Machine-learning estimates, not calculations

BeO in P63mc, Cr migration by the interstitial mechanism, wurtzite, charge 0 by ML-r2SCAN meta-GGA -> migration barrier 1.18 eV
LaAlO3 in R-3c, interstitial W (W(i)) diffusion, rhombohedral, +6 charge state by ML-r2SCAN meta-GGA -> migration barrier 3.54 eV